Calculated results with some random noise added

| Compound | Case | Functional | Association energy for v_O(+2) + v_O(+2) → v_O–v_O(+4) [eV] |
|---|---|---|---|
| rhombohedral LaAlO3 | complex of the oxygen vacancy and a vacant oxygen site | approximate HSE06 | -0.38 |